Task: estimate the ML-r2SCAN result for Y3Zn2Ru4Rh3Au4 (P-3, trigonal).
Answer: interband ε2 (0.75 eV) 61

Task: estimate the ML-r2SCAN result for Y2IrPt3Ge4 (P-4m2, tetragonal).
Answer: interband ε2 (0.75 eV) 27.7

Task: estimate the ML-r2SCAN result for Zr3CN2 (P-3m1, trigonal).
Answer: interband ε2 (0.75 eV) 9.0

Task: estimate the ML-r2SCAN result for CrGaCu2As2Pt7Au (P3m1, trigonal).
Answer: interband ε2 (0.75 eV) 48.0

Q: What does ML-r2SCAN give for La3Sc3P4Se2 (P-6, hexagonal)?
A: The interband ε2 (0.75 eV) is 6.1.

Task: estimate the ML-r2SCAN result for Mn2NbGa (Fm-3m, cubic).
Answer: interband ε2 (0.75 eV) 32.7

Task: estimate the ML-r2SCAN result for V5Pd25Te8 (I4/m, tetragonal).
Answer: interband ε2 (0.75 eV) 46.8

Q: What does ML-r2SCAN give for Hf2RuCr3 (Cmmm, orthorhombic)?
A: The interband ε2 (0.75 eV) is 29.6.

Q: What does ML-r2SCAN give for CuAg2MnTe4 (I-42m, tetragonal)?
A: The interband ε2 (0.75 eV) is 21.9.

Task: estimate the ML-r2SCAN result for Ca6Ge2Al (Immm, orthorhombic).
Answer: interband ε2 (0.75 eV) 16.5

Q: What does ML-r2SCAN give for Ag2GaCu9 (P4/mmm, tetragonal)?
A: The interband ε2 (0.75 eV) is 22.0.

Task: estimate the ML-r2SCAN result for La2RuGe3 (Pmm2, orthorhombic).
Answer: interband ε2 (0.75 eV) 39.3

Q: What does ML-r2SCAN give for La2YRu (Pnma, orthorhombic)?
A: The interband ε2 (0.75 eV) is 54.

Task: estimate the ML-r2SCAN result for Ni3Zn2Pt2 (R-3m, rhombohedral).
Answer: interband ε2 (0.75 eV) 60

Q: What does ML-r2SCAN give for Co13Al11 (Im-3m)?
A: The interband ε2 (0.75 eV) is 33.3.

Q: What does ML-r2SCAN give for MgBi (Cmcm, orthorhombic)?
A: The interband ε2 (0.75 eV) is 9.4.

Q: What does ML-r2SCAN give for Ti15Al6Ag8Ge7 (Immm)?
A: The interband ε2 (0.75 eV) is 41.4.

Q: What does ML-r2SCAN give for WCo2Pd4 (C2/m, monoclinic)?
A: The interband ε2 (0.75 eV) is 61.

Task: estimate the ML-r2SCAN result for PtBiAs (P213, cubic).
Answer: interband ε2 (0.75 eV) 28.5

Task: estimate the ML-r2SCAN result for Ta2Zn3Al (Fmmm, orthorhombic).
Answer: interband ε2 (0.75 eV) 26.8

Task: estimate the ML-r2SCAN result for CoZr3Rh2 (P4/mmm, tetragonal).
Answer: interband ε2 (0.75 eV) 46.2

Task: estimate the ML-r2SCAN result for ScHf5Ru6 (Immm, orthorhombic).
Answer: interband ε2 (0.75 eV) 10.7

Task: estimate the ML-r2SCAN+rVV10 result for HgSnSe (Cmcm, orthorhombic).
Answer: interband ε2 (0.75 eV) 4.02

Q: What does ML-r2SCAN give for Ag2MnAsS4 (P1)?
A: The interband ε2 (0.75 eV) is 6.5.

Task: estimate the ML-r2SCAN result for Sc3NiSn3Ir (P-4m2, tetragonal).
Answer: interband ε2 (0.75 eV) 29.9

Task: estimate the ML-r2SCAN result for Bi8ZnIn2 (C2/m, monoclinic).
Answer: interband ε2 (0.75 eV) 91

Task: estimate the ML-r2SCAN result for Ba2PtSn (Cmcm, orthorhombic).
Answer: interband ε2 (0.75 eV) 15.5

Q: What does ML-r2SCAN give for AgSiTe3 (P-31m, trigonal)?
A: The interband ε2 (0.75 eV) is 15.2.

Q: What does ML-r2SCAN give for Sr8IrCu2 (P4/mnc, tetragonal)?
A: The interband ε2 (0.75 eV) is 38.9.

Task: estimate the ML-r2SCAN result for MgNbCAs (P-3m1).
Answer: interband ε2 (0.75 eV) 16.4

Q: What does ML-r2SCAN give for Pt3InZn4 (Pmmm)?
A: The interband ε2 (0.75 eV) is 43.8.

Task: estimate the ML-r2SCAN result for LaY4Se5 (C2/m, monoclinic).
Answer: interband ε2 (0.75 eV) 9.2